ML-r2SCAN predicts that yttrium dicarbide in contact with silicon(111) has an interfacial energy σ of 0.11 J/m².
ML-r2SCAN gives YGe in contact with gallium nitride (10-10) an interfacial energy σ of 0.76 J/m².
ML-r2SCAN gives Co on CdS(0001) an interfacial energy σ of 1.61 J/m².
ML-r2SCAN predicts that palladium in contact with boron arsenide (110) has an interfacial energy σ of -0.54 J/m².
ML-r2SCAN gives BePd in contact with zinc selenide (001) an interfacial energy σ of 0.99 J/m².
ML-r2SCAN gives Ti5Ge3 on Ge(110) an interfacial energy σ of 0.85 J/m².
ML-r2SCAN gives TaNi2 on CdTe(110) an interfacial energy σ of 1.22 J/m².
ML-r2SCAN predicts that AuIn2 in contact with cadmium telluride (110) has an interfacial energy σ of 0.52 J/m².